Estimates from a network trained on simulations (not simulated directly):

ML-r²SCAN predicts that NbNi2Pd in Pmmn has a reflectance at a wavelength of 450 nm of 61.0 %.